Within ML-r2SCAN+SOC, H$_{3}$ILiN in Cmc2$_{1}$, no. 36 is found to have a r²SCAN bandgap including SOC of 4.49 eV.